Estimates from a network trained on simulations for possibly hypothetical materials.

ML-r2SCAN meta-GGA gives Ba2PtGaCu2 (space group P4mm) a lowest Drude plasma frequency of 1.9 eV. ML-r2SCAN meta-GGA gives Zn2AuGe3 (space group Cm) a lowest Drude plasma frequency of 4.4 eV.